Estimated by a model fitted to DFT

crystal; space group; case; functional; result
2H-MoS2; P63/mmc; silver at a molybdenum site beside an Ag_Mo substitution; ML-HSE06; binding energy (positive if they attract) (Ag_Mo(-1) + Ag_Mo(-1) → Ag_Mo–Ag_Mo(-2)) 0.71 eV
alpha-Al2O3; R-3c; Zn_Al-Fe_i pair; estimated HSE06; complex binding energy, Zn_Al(0) + Fe_i(+3) → Zn_Al–Fe_i(+3) 0.87 eV